Within ML-RPBE, the (01-11) surface of LaScNi2As2 (P-3m1) is found to have an adsorption energy of H by RPBE of -0.78 eV.
the CaAu3As(001) surface (P4/nmm) was studied in ML-RPBE, where its adsorption energy of O by RPBE equals 1.08 eV.
Within ML-r²SCAN, the PtZn3(10-10) surface (P63/mmc) is found to have an adsorption energy of OOH by r2SCAN of 3.31 eV.
the TiSn(10-10) surface (P-3m1) was studied in ML-RPBE, where its adsorption energy of Cl by RPBE equals -1.75 eV.
Within ML-r²SCAN, the V7S8(01-12) surface (P3121) is found to have an adsorption energy of C by r2SCAN of 2.59 eV.
Within ML-r²SCAN, the Zn8Pt(101) surface (I4/mmm) is found to have an adsorption energy of F by r2SCAN of -0.93 eV.
The (212) surface of Mg5Rh4Ag (P4/mmm) was studied in ML-r²SCAN, where its adsorption energy of H2O by r2SCAN equals -0.73 eV.
the In2Rh3Cu(01-12) surface (R-3m) was studied in ML-RPBE, where its adsorption energy of CO by RPBE equals -1.96 eV.
Within ML-r²SCAN, the Sr2CoN(105) surface (P4/mmm) is found to have an adsorption energy of CO by r2SCAN of -1.98 eV.
The (10-17) surface of K3Sc3Co2Rh (R-3) was studied in ML-r²SCAN, where its adsorption energy of H by r2SCAN equals -0.63 eV.
The (20-1) surface of Mn10Co3Os2 (Cm) was studied in an ML model of the study of adsorption in HSE06 (starting from r2SCAN+rVV10's structures), where its adsorption energy of H by HSE06 equals -0.87 eV.
Within an ML model of the study of adsorption in HSE06 (starting from r2SCAN's structures), the (0001) surface of Zr5B8Sb2 (P-6m2) is found to have an adsorption energy of OH by HSE06 of 0.96 eV.
the Cs2RbK6P3(10-12) surface (P-3m1) was studied in an ML model of the study of adsorption in HSE06 (starting from r2SCAN's structures), where its adsorption energy of S by HSE06 equals -1.88 eV.
the Co15PdPt56(001) surface (C2/m) was studied in ML-r²SCAN, where its adsorption energy of NH3 by r2SCAN equals -1.23 eV.
the Ni3AsCa(101) surface (Pnma) was studied in ML-RPBE, where its adsorption energy of Cl by RPBE equals -2.07 eV.
Within ML-RPBE, the TbAgPb(0001) surface (P63mc) is found to have an adsorption energy of H by RPBE of -0.55 eV.